Surrogate-model predictions

| compound | space group | system | method | result |
|---|---|---|---|---|
| monoclinic HfO2 | P21/c | N–N complex (N_O–N_i) | estimated DFT-HSE06 | binding energy (positive if they attract) (N_O(-1) + N_i(-3) → N_O–N_i(-4)) -0.56 eV |
| SiC | P63mc | In migration by the interstitial mechanism, 4H, charge +3 | ML-DFT-r2SCAN | migration barrier 2.22 eV |